ML-r2SCAN predicts that monoclinic Nd9Al7Ni3Te6S21 in C2/c, monoclinic has a Young's modulus of 76 GPa.
ML-r2SCAN+rVV10 predicts that monoclinic SrYAgSe3 in P21/m, monoclinic has a Young's modulus of 65 GPa.
ML-r2SCAN predicts that kuksite (Pb3Zn3(TeO6)(PO4)2) has a Young's modulus of 85 GPa.
ML-PBEsol predicts that rhombohedral Sr2HfTiN4 in R-3m, rhombohedral has a Young's modulus of 291 GPa.
ML-r2SCAN+rVV10 gives tetragonal RbCsNaAlH2Cl4 in P42/mmc, tetragonal a Young's modulus of 34 GPa.
ML-r2SCAN gives hexagonal ScZrSe2 in P-6m2, hexagonal a Young's modulus of 166 GPa.
ML-r2SCAN gives orthorhombic Zr5Ru3Pt7 in Imm2, orthorhombic a Young's modulus of 226 GPa.
ML-r2SCAN predicts that tetragonal NbRuRhSc in I-4m2, tetragonal has a Young's modulus of 190 GPa.
ML-r2SCAN+U predicts that monoclinic Sr2CoPdO4 in P2/m, monoclinic has a Young's modulus of 142 GPa.
ML-r2SCAN predicts that monoclinic InSi3N5 in Cc, monoclinic has a Young's modulus of 268 GPa.
ML-r2SCAN+U gives ZnPdF4 in R-3 a Young's modulus of 65 GPa.
ML-r2SCAN predicts that MnGe7Te4O24 in Cm has a Young's modulus of 124 GPa.
ML-r2SCAN+U predicts that Hf7Ti2O9 in P-62m has a Young's modulus of 340 GPa.
ML-r2SCAN predicts that tetragonal Li2NiAl2 in I4/mmm, tetragonal has a Young's modulus of 93 GPa.
ML-r2SCAN gives orthorhombic Nb24W7Sb in Fmmm, orthorhombic a Young's modulus of 145 GPa.
ML-r2SCAN gives SrLaGaGe in Amm2 a Young's modulus of 79 GPa.